Approximate values: calculated results with some random noise added.

The n-type barrier height that approximate r²SCAN+rVV10 with HSE06 band edges assigns to the Ti(101̄0)/trigonal SiO₂(011̄1) interface (remark: this method failed a lab check: a barrier's change between two metals on one substrate) is about 2.20 eV.
Here the n-type barrier height for the MgWO₄(010)–Ag(001) interface is given by approximate r²SCAN+rVV10 with HSE06 band edges as about 1.1 eV.
Within approximate r²SCAN+rVV10 with HSE06 band edges, the n-type barrier height for P21/m MoTe2(001) on Fm-3m Mg2Sn(111) (remark: this method failed a lab check: a barrier's change between two metals on one substrate) comes to 0.6 eV.
For the Ni₃Si(111)/Ta₂O₅(100) interface (remark: this method failed a lab check: a barrier's change between two metals on one substrate), the n-type barrier height at the approximate r²SCAN+rVV10 with HSE06 band edges level of theory is about 0.7 eV.
